Estimates from a network trained on simulations for possibly hypothetical materials.

- Al(NH₃)₂Br₃ (space group C2/m, monoclinic), (311) surface: ML-r²SCAN+rVV10 ionization potential 6.5 eV
- ordered Hf₀.₈Ti₀.₂N (space group R3̄m, rhombohedral), (213̄1) surface: an ML model of the study of adsorption in HSE06+D4 (starting from r²SCAN's structures) adsorption energy of H by HSE06+D4 -1.1 eV
- CuInCr₄Se₈ (copper indium chromium selenide) (space group F4̄3m, cubic): ML-DFT (r2SCAN) predicted band gap 0.3 eV
- CdY₃Ti₄O₁₂ (cadmium yttrium titanium oxide) (space group P1, triclinic): ML-r²SCAN+U mean electron mass 3 electron masses